Estimated by a model fitted to DFT

## TiN(100)/Pt(110) interface
estimated r²SCAN+rVV10 results
interfacial work of separation: 2.87 J/m²

## YB12(100)/cubic La(100) interface
estimated r²SCAN+rVV10 results
interfacial work of separation: 3.39 J/m²

## FeSn(10-10)/BP(110) interface
estimated r²SCAN+rVV10 results
remark: this method failed a lab check: work of separation
interfacial work of separation: 1.98 J/m²

## YbIn(111)/LiPd(0001) interface
estimated r²SCAN+rVV10 results
interfacial work of separation: 2.54 J/m²

## P21/c MoO2(100) on P-3m1 ZrS2(0001)
estimated r²SCAN+rVV10 results
remark: this method failed a lab check: work of separation
interfacial work of separation: 0.53 J/m²

## ScB12(110)/RbLuO2(10-14) interface
estimated r²SCAN+rVV10 results
remark: this method failed a lab check: work of separation
interfacial work of separation: 1.5 J/m²

## F-43m YNiSb(110) on Pnma GeSe(100)
estimated r²SCAN+rVV10 results
interfacial work of separation: 1.11 J/m²

## I4/mmm MoSi2(110) on R3m MoS2(0001)
estimated r²SCAN+rVV10 results
remark: this method failed a lab check: work of separation
interfacial work of separation: 0.72 J/m²

## Pb(100)/RuO2(100) interface
estimated r²SCAN+rVV10 results
interfacial work of separation: 1.13 J/m²

## cubic La(111)/α-W(111) interface
estimated r²SCAN+rVV10 results
interfacial work of separation: 3.54 J/m²

## MoP(10-11)/BaPdS2(110) interface
estimated r²SCAN+rVV10 results
remark: this method failed a lab check: work of separation
interfacial work of separation: 1.67 J/m²

## HfN(100)/CuInSe2(110) interface
estimated r²SCAN+rVV10 results
remark: this method failed a lab check: work of separation
interfacial work of separation: 1.44 J/m²

## HfS2(0001)/SiC(110) (F-43m) interface
estimated r²SCAN+rVV10 results
interfacial work of separation: 0.44 J/m²

## MgPd(100)/Th(111) interface
estimated r²SCAN+rVV10 results
interfacial work of separation: 3.54 J/m²

## BiOF(001)/ZnAl2Se4(001) interface
estimated r²SCAN+rVV10 results
interfacial work of separation: 0.6 J/m²

## I-42d AgInSe2(110) on I4/mmm CsAuCl3(112)
estimated r²SCAN+rVV10 results
interfacial work of separation: 0.32 J/m²

## AlPO4(0001)/BaMg2Bi2(0001) interface
estimated r²SCAN+rVV10 results
interfacial work of separation: 1.77 J/m²

## InN(11-20)/CsICl2(01-12) interface
estimated r²SCAN+rVV10 results
interfacial work of separation: 0.48 J/m²

## interface between Ca(001) and Sn-terminated Zr2SnC(0001)
estimated r²SCAN+rVV10 results
remark: this method has passed no lab check, and failed one on pairs that react
interfacial work of separation: 2.3 J/m²

## Al(111) on TaN-ended Ta2N(−12−11) (ε-Fe2N structure)
estimated r²SCAN+rVV10 results
remark: this method has passed no lab check, and failed one on pairs that react
interfacial work of separation: 3.03 J/m²

## NiSb2(110)/Hf2Ge(211) interface
estimated r²SCAN+rVV10 results
interfacial work of separation: 2.69 J/m²

## TiAl(110)/Sn(110) interface
estimated r²SCAN+rVV10 results
interfacial work of separation: 2.02 J/m²

## P-3m1 Ni2In3(0001) on Fm-3m Rb2PtCl6(111)
estimated r²SCAN+rVV10 results
remark: this method failed a lab check: work of separation
interfacial work of separation: 0.55 J/m²

## FeSn(0001)/Co2AlSi2(0001) interface
estimated r²SCAN+rVV10 results
interfacial work of separation: 3.17 J/m²